Sm3GaS6 (Pnnm) by ML-r2SCAN+rVV10 → electron DOS mass m_de 0.59 m_0
monoclinic Sc₂SiW₃Se₇S₄ (C2) by ML-r2SCAN+rVV10 → electron DOS mass m_de 1.57 m_0